In0.5Al0.5As0.9375Sb0.0625/AlSb, strained to In0.9375Ga0.0625As (110)
functional: ML-HSE06 + SOC
remark: this method failed a lab check
ΔEv (first layer relative to the second layer): -0.42 eV

Ge/GaAs0.3125P0.4375Sb0.25 on Al0.9375Ga0.0625As(001)
functional: ML-HSE06 + SOC
remark: this method failed a lab check
ΔEv (first layer relative to the second layer): 0.42 eV

AlAsSb (68.75% Sb)/In0.75Al0.25As0.625P0.375, strained to InP (001)
functional: ML-HSE06 + SOC
remark: this method failed a lab check
ΔEv (first layer relative to the second layer): 0.47 eV

InAsSb (6.25% Sb)/InGaSb (18.75% In), strained to InP (110)
functional: ML-HSE06 + SOC
remark: this method failed a lab check
ΔEv (first layer relative to the second layer): -0.66 eV

Zn0.375Cd0.3125Mg0.3125Se/In0.4375Ga0.5625P on InP(001)
functional: ML-HSE06 + SOC
remark: this method failed a lab check
ΔEv (first layer relative to the second layer): -0.81 eV

InAlAs (56.25% In)/In0.4375Al0.1875Ga0.375As0.375P0.625, strained to InP (001)
functional: ML-HSE06 + SOC
remark: this method failed a lab check
ΔEv (first layer relative to the second layer): 0.00 eV

InGaAs (87.5% In)/In0.1875Al0.8125As0.8125Sb0.1875, strained to InP (001)
functional: ML-HSE06 + SOC
remark: this method failed a lab check
ΔEv (first layer relative to the second layer): 0.28 eV

InGaAs (37.5% In)/In0.25Al0.625Ga0.125As, strained to Al0.1875Ga0.8125As (001)
functional: ML-HSE06 + SOC
remark: this method failed a lab check
ΔEv (first layer relative to the second layer): 0.39 eV